Machine-learning estimates, not calculations

| formula | theory | W_sep [J m-2] |
|---|---|---|
| Na(100) covered by CrB(010) | surrogate r²SCAN+rVV10 | 1.25 |